Formula  Space group  System  Theory  Remark  Result
BaNd2Ir2H12Te  P2_1/m  calcium incorporated on the neodymium sublattice (Ca_Nd)  an ML model of the study of a defect (r2SCAN, against HSE06's band edges)  further charges may be stable  defect formation energy E_f (EF at midgap, most favorable chemical potentials) 0.9 eV
AlxGa1−xAs (x = 0.9375)/InxGa1−xP (x = 0.875), (001) orientation, at the in-plane lattice constant of InP  -  -  ML-HSE06 + spin-orbit coupling  this method failed a lab check  conduction band lineup (second layer measured from the first layer) -0.3 eV
Ca4Ge2O7(OH)2·H2O  Imm2  -  ML-DD-r2SCANH with spin-orbit coupling  -  estimated E_gap 7.5 eV
Li2GeTe3  Imm2  -  ML-DFT (r2SCAN)  -  modulus of rigidity (G) 9 GPa
cubic NbN(100) on top of rhombohedral Ti2O3(0001)  -  -  ML-r2SCAN+rVV10  this method failed a lab check  W_sep 2.0 J m⁻²
TiFeRuSi  F-43m  As on Si's site, in the growth that favours it most  ML-r2SCAN with HSE06 band edges  further charges may be stable  midgap formation energy 1.6 eV
K2Cu5Te5  Cmcm  -  ML-DFT (r2SCAN)  -  formation energy per atom -0.4 eV atom⁻¹
GdSb2O4Cl  Pmn21  -  ML-hybrid DFT (HSE06)  -  estimated E_gap 3.0 eV